# A fitted model's guesses (not first-principles results)

Q: What does ML-G0W0 with spin-orbit coupling give for C<sub>14</sub>H<sub>8</sub>N<sub>2</sub> in Cmmm, no. 65?
A: The predicted band gap is 3.74 eV.